Estimates, from a fitted model

Columns: ML-estimated out-of-plane lattice constant [Å]; ML-estimated Debye θ [K]
trigonal Fe$_{0.33}$Ta$_{0.3}$V$_{0.7}$Se$_{2}$ (P$\bar{3}$m1) = 9.5 236
tetragonal Lu1 Si2 Zn2 (I4/mmm) = 9.0 345
tetragonal Al1 Co4 Dy7 Ge12 (P4/m) = 4.24 327
tetragonal Ge2 Pr1 Sn2 (I4/mmm) = 12.8 224
trigonal Li2 O9 Si3 Zr1 (P$\bar{3}$c1) = 9.7 615
P4/nmm LaFe0.25Mg0.75AsO = 13.7 311
I4/m Cu5Ho8Mn4O21 = 7.4 385
I4/mmm GdMn4Al8 = 5.5 482
P4/nmm SrFeGe = 7.8 261
trigonal Be2 Sb2 Sr1 (P$\bar{3}$m1) = 7.6 300
tetragonal F12 Fe2 Mg3 (P4/mbm) = 7.8 518
rhombohedral As7 Lu1 Pt3 (R$\bar{3}$c) = 10.9 271
tetragonal BaTiS$_{0.87}$O$_{2.13}$ (P4mm) = 7.5 375
hexagonal Co6 Ho1 Sn6 (P6/mmm) = 8.0 368
tetragonal Ho1 Ni4 Sb2 (P4$_{2}$/mnm) = 5.0 300
hexagonal Ba3 In1 Na3 P4 (P6$_{3}$mc) = 7.4 253